Task: estimate the ML-r²SCAN+rVV10 with HSE06 band edges result for the interface between Au (001) and Hf-terminated SrHfO₃ (010).
Answer: electron barrier 3.1 eV

Q: What does ML-r²SCAN+rVV10 with HSE06 band edges give for the interface between AgMg (110) and SnO₂ (101)?
A: The electron barrier is -0.3 eV.

Q: What does ML-r²SCAN+rVV10 with HSE06 band edges give for the interface between Ni (001) and LaGaO₃ (120)?
A: The electron barrier is 2.4 eV.

Q: What does ML-r²SCAN+rVV10 with HSE06 band edges give for the interface between CuAu (101) and Li-terminated LiAlO₂ (101)?
A: The electron barrier is 3.2 eV.

Task: estimate the ML-r²SCAN+rVV10 with HSE06 band edges result for the interface between Sn (100) and rutile-structured GeO₂ (100).
Answer: electron barrier -0.3 eV

Q: What does ML-r²SCAN+rVV10 with HSE06 band edges give for Co(0001) on MgTiO3(10−14) (ilmenite structure)?
A: The electron barrier is 1.2 eV.

Task: estimate the ML-r²SCAN+rVV10 with HSE06 band edges result for the interface between CuZn (110) and AlF₃ (101̄0).
Answer: electron barrier 2.4 eV

Q: What does ML-r²SCAN+rVV10 with HSE06 band edges give for the interface between Rh (001) and corundum-structured Al₂O₃ (011̄2)?
A: The electron barrier is 4.5 eV.